Properties predicted by machine learning for possibly hypothetical materials:

## MgNiCuAg (R3m)
ML-r²SCAN results
formation energy from the elements: 0.01 eV atom⁻¹

## NaPtPS$_4$ (R3m)
ML-r2SCAN+rVV10 results
formation energy from the elements: -0.60 eV atom⁻¹

## TiSe15O32 (Cm)
ML-HSE06+D3 results
formation energy from the elements: -0.80 eV atom⁻¹

## Te$_2$MgMn (P4/mmm)
ML-r²SCAN results
formation energy from the elements: -0.74 eV atom⁻¹

## Rh3AgAs3 (P63/m)
ML-r2SCAN+rVV10 results
formation energy from the elements: -0.29 eV atom⁻¹

## La$_3$YbTh$_5$Ni$_4$Bi$_8$P$_2$ (Pm)
ML-r²SCAN results
formation energy from the elements: -0.97 eV atom⁻¹

## La$_8$Ir$_3$PdSe$_4$ (R-3m)
ML-r2SCAN+rVV10 results
formation energy from the elements: -1.50 eV atom⁻¹

## La6Y2Se3S (R-3m)
ML-r²SCAN results
formation energy from the elements: -1.47 eV atom⁻¹

## Sc$_5$Mg$_4$Ag (P4/mmm)
ML-r²SCAN results
formation energy from the elements: -0.09 eV atom⁻¹

## Pt9Zn2O (P4/mmm)
ML-r²SCAN results
formation energy from the elements: -0.28 eV atom⁻¹

## Zr8ON7 (Fm-3m)
ML-r²SCAN results
formation energy from the elements: -2.03 eV atom⁻¹

## Cu$_8$MnAl$_{15}$O$_{32}$ (Amm2)
ML-r²SCAN results
formation energy from the elements: -2.49 eV atom⁻¹